Properties predicted by machine learning for possibly hypothetical materials (not calculations)

ML-r2SCAN meta-GGA predicts that AgNdS2 [R-3m] has a high-frequency dielectric constant ε∞ of 6.59.
ML-r2SCAN meta-GGA gives LuPO4 [P6222] a high-frequency dielectric constant ε∞ of 2.82.
ML-r2SCAN meta-GGA gives P2TeSe2 [P21/c] a r2SCAN electronic dielectric constant of 9.4.
ML-HSE06 hybrid DFT gives K2ZnTe2 [Ibam] a high-frequency dielectric constant ε∞ of 4.53.
ML-HSE06 hybrid DFT gives K3Li9Mn2Te8 [P21/m] a high-frequency dielectric constant ε∞ of 4.71.
ML-r2SCAN meta-GGA gives CsCuC2 [P42/mmc] a r2SCAN electronic dielectric constant of 3.55.
ML-HSE06 hybrid DFT gives Sr2VGeS2O4 [I4mm] a high-frequency dielectric constant ε∞ of 4.52.
ML-r²SCAN+U and HSE06 predicts that NiCr2O4 [Ima2] has a high-frequency dielectric constant ε∞ of 4.66.
ML-HSE06 hybrid DFT predicts that HgCrF6 [R-3] has a high-frequency dielectric constant ε∞ of 2.74.
ML-r²SCANh gives In2Hf2O7 [Fd-3m] a high-frequency dielectric constant ε∞ of 4.46.
ML-HSE06 hybrid DFT predicts that CaGaNbO5 [C2/c] has a high-frequency dielectric constant ε∞ of 3.89.
ML-r2SCAN meta-GGA gives TaSbO5 [C2/c] a high-frequency dielectric constant ε∞ of 4.43.
ML-HSE06 hybrid DFT predicts that Mn3PtO8 [F222] has a high-frequency dielectric constant ε∞ of 7.11.
ML-r²SCAN and r²SCAN+rVV10 gives ordered CuGa0.5Al0.5Te2 [I-42m] a high-frequency dielectric constant ε∞ of 10.3.
ML-r2SCAN meta-GGA predicts that CuGaSnSe4 [I-4] has a high-frequency dielectric constant ε∞ of 9.1.
ML-HSE06 hybrid DFT predicts that HfVRhAl [F-43m] has a high-frequency dielectric constant ε∞ of 18.9.
ML-HSE06, on the structure from r²SCANh predicts that LuWO4 [C2/m] has a HSE06 electronic dielectric constant of 4.88.
ML-HSE06, on the structure from r²SCAN+U predicts that CuWO4 [P-1] has a high-frequency dielectric constant ε∞ of 4.55.
ML-HSE06 hybrid DFT gives BaSrHfSiO6 [F-43m] a high-frequency dielectric constant ε∞ of 3.88.
ML-r2SCAN meta-GGA gives ordered LiCd2InTe1.6Se2.4 [P1] a r2SCAN electronic dielectric constant of 6.50.
ML-r2SCAN meta-GGA gives LaC2IO6 [C2/c] a high-frequency dielectric constant ε∞ of 3.33.
ML-HSE06 hybrid DFT gives LaMnTeAuO6 [C2] a high-frequency dielectric constant ε∞ of 4.33.
ML-r2SCAN meta-GGA gives Na2AuP [Cmcm] a r2SCAN electronic dielectric constant of 11.6.
ML-r²SCAN and r²SCAN+rVV10 gives ScCl3 [P-6m2] a high-frequency dielectric constant ε∞ of 3.14.